Estimated by a model fitted to DFT

m-hafnium oxide, P substitutional on Hf adjacent to the O self-interstitial / ML-estimated HSE06 (remark: shallow levels aren't counted) / (3-/-) thermodynamic transition level below the conduction band edge: 1.21 eV